## monoclinic Ba2Ni6Ga (C2/m)
ML-r2SCAN meta-GGA results
estimated bandgap energy: 0.00 eV

## Imma Zn2SnO4(100) [spinel (110)] grown on P-3m1 Pr2O3(01-11)
ML-r²SCAN+rVV10 with HSE06 band edges results
remark: 4f levels left out
valence band offset ΔEv (positive if lower in Pr2O3): -0.16 eV

## GaAs0.1875Sb0.8125/Al0.875Ga0.125As0.0625Sb0.9375 on InAs(001)
ML-HSE06 + spin-orbit coupling results
remark: this method failed a lab check
conduction band offset ΔEc (positive if lower in GaAs0.1875Sb0.8125): 0.62 eV

## NaSbO3 (R-3), (11-20) surface
ML-r2SCAN meta-GGA results
valence band maximum below the vacuum level: 6.92 eV

## orthorhombic La2ZrO5 (Cmcm)
ML-HSE06, on the structure from r²SCAN results
high-frequency dielectric constant (HSE06): 3.60

## (101) tetragonal Sr2PbWO6 surface (I4/mmm), from the bulk band edges
ML-r2SCAN meta-GGA results
valence band maximum below the vacuum level: 4.05 eV

## ZnO/InxAl1−xN (x = 0.0625) heterojunction, pseudomorphic on ZnO(0001)
ML-HSE06 + spin-orbit coupling results
remark: this method failed a lab check
valence band offset ΔEv (positive if lower in In0.0625Al0.9375N): 0.49 eV

## Zr3AsN (Cmcm), (023) surface
ML-r2SCAN meta-GGA results
work function Φ: 3.55 eV

## interface between CaAu5 and Si(100), with Sb segregated at the interface
ML-r2SCAN meta-GGA results
interfacial energy: 0.30 J m⁻²

## trigonal Y4In2O9 (P-3c1), Y vacancy defect (Vac_Y)
ML-HSE06 hybrid DFT results
remark: further charges may be stable
E(+/0) - E_VBM: 1.31 eV

## Rb4BaSrZn4O8 (P-1)
ML-r2SCAN meta-GGA results
bulk modulus K: 59 GPa

## amorphous silicon tantalum oxynitride (Si0.77Ta0.23O1.486N0.419)
ML-r2SCAN meta-GGA results
remark: a learned potential made the glass
E_form: -2.41 eV per atom

## (10-14) rhombohedral Ti3B4C surface (R-3m)
ML-r2SCAN meta-GGA results
work function Φ: 4.24 eV

## BaxSr1−xZrO3 (x = 0.5)/Sr0.5Pb0.5Zr0.5Ge0.5O3 heterojunction, pseudomorphic on CaZrO3(001)
an ML model of a dielectric-dependent hybrid + spin-orbit coupling results
remark: this method failed a lab check
valence band offset ΔEv (positive if lower in Sr0.5Pb0.5Zr0.5Ge0.5O3): -1.16 eV

## K3NbS4 (Pnma), at 300 K
ML-r²SCAN+rVV10 results
κ_lat without phonon-isotope scattering: 0.42 W m-1 K-1

## P-43m Cu3VSe4(100) on R-3m KYS2(0001)
ML-r²SCAN+rVV10 with HSE06 band edges results
valence band offset ΔEv (positive if lower in KYS2): 0.12 eV

## RbBSe3 (P21/c), N on Se's site
ML-r²SCAN+rVV10 with HSE06 band edges results
remark: further charges may be stable
E(0/-) - E_VBM: 0.89 eV

## amorphous SiO2/HfO2 with an oxide layer of 75% Ge and 25% Ga
ML-r2SCAN meta-GGA results
remark: a learned potential made the glass; this method failed a lab check; the HfO2 is largely crystalline
ΔVth: -0.006 V

## trigonal CaZn7O8 (P3m1), paired Ca-on-Zn and Zn-on-Ca antisites, charge: 0
ML-r2SCAN meta-GGA results
formation energy of a close antisite pair: -0.15 eV

## yttrium in copper at 700 K
ML-r2SCAN meta-GGA results
ΔG_seg (bulk → GB): -1.42 eV

## rhombohedral Ta5Al2N3 (R-3m), paired Al-on-Ta and Ta-on-Al antisites, charge: 0
ML-r2SCAN meta-GGA results
formation energy of a close antisite pair: 2.15 eV

## a-As0.39S0.32Se0.29
ML-HSE06 hybrid DFT results
remark: a learned potential made the glass
estimated gap without tail states: 2.42 eV

## tetragonal Ag2BeSnS4 (I-4), Pm on the Ag site (Pm_Ag), at the defect's most favorable μ limit
ML-r²SCAN with HSE06 band edges results
remark: further charges may be stable
ΔHf (EF = E_VBM + Eg/2): 2.22 eV

## trigonal LaIr2P2 (P3221), C on the P site (C_P)
ML-r²SCAN with HSE06 band edges results
remark: further charges may be stable
E(0/-) - E_VBM: 0.02 eV

## LiNb3O8 (Cmcm), N on O's site
ML-r²SCAN with HSE06 band edges results
remark: further charges may be stable
E(0/-) - E_VBM: 1.54 eV

## Zn in Ni at 500 K
ML-r2SCAN meta-GGA results
ΔG_seg (bulk → GB): -0.18 eV

## CsScS2 (C2/c), (001) surface
ML-r2SCAN meta-GGA results
γ_surf: 0.20 J m⁻²

## orthorhombic RbLiAlTe2 (Cmme)
ML-r²SCAN+rVV10 results
average electron effective mass: 0.54 m₀

## monoclinic Sc4Mn5Si3P4 (Pm)
ML-r2SCAN meta-GGA results
bulk modulus K: 102 GPa

## (100) tetragonal Sc3Si surface (P42/n)
ML-r²SCAN+rVV10 results
work function Φ: 3.31 eV

## orthorhombic ScPa2InO8 (Pnnm)
ML-HSE06 hybrid DFT results
estimated bandgap energy: 4.39 eV

## monoclinic Cu3Se2Cl2 (P2/m)
ML-r²SCAN+D4 results
enthalpy of formation: -0.44 eV per atom